| Crystal | Symmetry | Case | Functional | Remark | Result |
|---|---|---|---|---|---|
| monoclinic KH₃P₂O₆ | No. 14 | single K ↔ P site swap, charge: 0 | ML-r²SCAN | - | antisite pair formation energy (nearby sites) 4.45 eV |
| monoclinic Ac₂Cu₂O₅ | No. 12 | neutral Ac vacancy defect (Vac_{Ac}), actinium-rich environment | ML-r²SCAN | - | formation energy E_f 10.84 eV |
| orthorhombic Ca₁₀Ga₉Cu₁₂Ir₂Pd₃ | No. 63 | - | ML-r²SCAN | - | electron-phonon resistivity at 300 K 45.3 uOhm cm |
| trigonal Mg₁₀(CN₂)₉Br₂ | No. 164 | (0001) slab, from the bulk band edges | ML-HSE06 | - | ionization potential (IP) 7.34 eV |
| orthorhombic Nb₃CuSbTe₅ | No. 44 | single Sb ↔ Cu site swap, charge: 0 | ML-r²SCAN | - | antisite pair formation energy (nearby sites) 1.96 eV |
| Si₀.₆₃Zr₀.₃₇O₁.₀₂₁N₀.₆₅₃ glass | - | - | ML-r²SCAN | a learned potential made the glass | ε(0) 12.0 |
| R-3m KDyS₂(10-14)/P-3m1 La₂O₃(0001) | - | - | ML-r2SCAN+rVV10 with HSE06 band edges | 4f levels left out | valence band discontinuity ΔE_v (positive if higher in the film) 1.21 eV |
| amorphous Hf66Ni21Zr13 oxynitride with 40% N | - | - | ML-r2SCAN+rVV10 | a learned potential made the glass | Young's modulus 154 GPa |